Approximate values from a learned model for known or invented materials

- lanthanum phosphide La$_{11}$P$_{10}$ [I4/mmm]: ML-HSE06 hybrid DFT estimated electronic band gap 0.00 eV
- Li [Fm-3m], dilute Cd solute: ML-r2SCAN meta-GGA solution energy referenced to the solute's elemental chemical potential -0.39 eV